Crystal & Symmetry & Case & Theory & Remark & Result \\
\hline
Sr$_5$Si$_3$/3C-SiC(100) stack & - & - & ML-r2SCAN with HSE06 band edges & this method failed a lab check & φ$_{Bn}$ 0.47 eV \\
tetragonal Cs$_4$Pt$_3$Hg$_{10}$ & I4/mmm & (1 0 1) surface & ML-r2SCAN & - & specific surface energy 0.27 J/m2 \\
orthorhombic RbLuCl$_4$ & Pbcn & - & ML-r2SCAN+rVV10 & - & hole effective mass 6.9 m_0 \\
tetragonal YPtAl$_4$Ag$_2$ & P4/mmm & (1 1 1) surface & ML-r2SCAN & - & specific surface energy 1.31 J/m2 \\
orthorhombic NbCuAs & Pnma & neutral vacancy on the Nb sublattice, Nb-rich & ML-r2SCAN & - & defect formation energy 0.60 eV \\
P3121 IrGe4(0001) on Fm-3m LaN(100) & - & - & ML-r2SCAN+rVV10 with HSE06 band edges & this method failed a lab check & φ$_{Bn}$ -0.49 eV \\
RhIrZnMg & F-43m & - & ML-r2SCAN & - & ω$_p$ 7.34 eV \\
YH$_2$/AlGaAs$_2$(001) stack & - & - & ML-r2SCAN & - & interfacial energy γ -0.38 J/m2 \\
tetragonal VMo$_4$Cr & P4/mmm & neutral vacancy on the Mo sublattice, Mo-rich & ML-r2SCAN & - & defect formation energy 3.23 eV \\
monoclinic Zr$_3$S$_3$N$_2$ & Cm & (0 1 0) surface, from the bulk band edges & ML-r2SCAN & - & ionization potential 5.67 eV \\
Re(10$\bar{1}$0) contact to PdSe$_2$(001) & - & - & ML-r2SCAN+rVV10 with HSE06 band edges & this method failed a lab check & φ$_{Bn}$ 0.41 eV \\
orthorhombic Ni$_2$AuSi & Pmn2$_1$ & neutral vacancy on the Au sublattice, Au-rich & ML-r2SCAN & - & defect formation energy 0.60 eV \\
hexagonal K$_3$Pa$_3$O$_6$(BO$_3$)$_2$ & P$\bar{6}$2m & - & ML-r2SCANh & - & static k value 14.0 \\
Sb$_2$S$_3$(100)/Y$_2$O$_3$(110) heterojunction & - & - & ML-r2SCAN+rVV10 with HSE06 band edges & - & valence band lineup (film measured from the substrate) 1.83 eV \\
Pt impurity in Ir at T = 600 K & - & - & ML-r2SCAN & - & grain-boundary segregation free energy ΔG$_{seg}$ -0.32 eV \\
Si$_{0.3125}$Ge$_{0.65625}$Sn$_{0.03125}$/Ge heterojunction on Ge(110) & - & - & ML-HSE06 + SOC & this method failed a lab check & valence band lineup (first layer measured from the second layer) -0.18 eV \\